{"formula": "P-3m1 MgCl2(0001) on I4/mmm Ca4Sb2O(001)", "xc": "ML-r²SCAN+rVV10 with HSE06 band edges", "valence offset (film less substrate) [eV]": -5.47}
{"formula": "orthorhombic NiFe2O4(100) [spinel (110)]/rhombohedral RbLaO2(10-14) heterointerface", "xc": "ML-r²SCAN+rVV10 with HSE06 band edges", "valence offset (film less substrate) [eV]": -0.11}
{"formula": "Fm-3m Li2S(111) on P-3m1 Pr2O3(0001)", "xc": "ML-r²SCAN+rVV10 with HSE06 band edges", "remark": "4f levels left out", "valence offset (film less substrate) [eV]": 0.86}
{"formula": "tetragonal LuPO4(110)/orthorhombic CsO(011) heterointerface", "xc": "ML-r²SCAN+rVV10 with HSE06 band edges", "valence offset (film less substrate) [eV]": -5.78}
{"formula": "trigonal MgAl2C2(0001)/zinc-blende ZnTe(110) heterointerface", "xc": "ML-r²SCAN+rVV10 with HSE06 band edges", "valence offset (film less substrate) [eV]": 0.32}
{"formula": "hexagonal WS2(0001)/BiP(110) (F-43m) heterointerface", "xc": "ML-r²SCAN+rVV10 with HSE06 band edges", "valence offset (film less substrate) [eV]": -0.72}
{"formula": "P2/c Lu2WO6(100) on I-4 Cu2ZnSnS4(100)", "xc": "ML-r²SCAN+rVV10 with HSE06 band edges", "valence offset (film less substrate) [eV]": -2.24}
{"formula": "R-3m GeSb2Te4(0001) on P42/mnm MgH2(100)", "xc": "ML-r²SCAN+rVV10 with HSE06 band edges", "valence offset (film less substrate) [eV]": 2.56}